Predictions of a model fitted to DFT for materials that may not exist:

formula; space group; theory; estimated band gap [eV]
KRb2AsO4; I-42m; ML-DD-r²SCANH with spin-orbit coupling; 7.73